Surrogate-model predictions

We ran ML-estimated r²SCAN+rVV10 on NbRu (101)/BaPd (010) and found that its work of separation per unit area is 1.95 J/m2.
When F-43m ZnSe(110) on I-42d ZnGeAs2(110) is calculated with ML-estimated r²SCAN+rVV10, the work of separation per unit area is 1.25 J/m2.
We ran ML-estimated r²SCAN+rVV10 on Pd₂Si (0001)/TiSi (001) and found that its work of separation per unit area is 3.05 J/m2.
When CaZn₂As₂ (0001)/TlErS₂ (0001) is calculated with ML-estimated r²SCAN+rVV10, the work of separation per unit area is 0.36 J/m2.
When Pm-3m PaIr3(100) on Pm-3m TmTl(100) is calculated with ML-estimated r²SCAN+rVV10, the work of separation per unit area is 4.5 J/m2.
When an Al₃Sc (111)/MnP-type IrSi (011) stack is calculated with ML-estimated r²SCAN+rVV10 (remark: this method has passed no lab check, and failed one on pairs that react), the interface separation energy is 3.06 J/m2.
We ran ML-estimated r²SCAN+rVV10 on TaMoN (001)/Ir₃Ge₇ (100) and found that its work of separation per unit area is 1.72 J/m2.
When ZrMo₂ (111)/Nb (110) is calculated with ML-estimated r²SCAN+rVV10, the work of separation per unit area is 5.38 J/m2.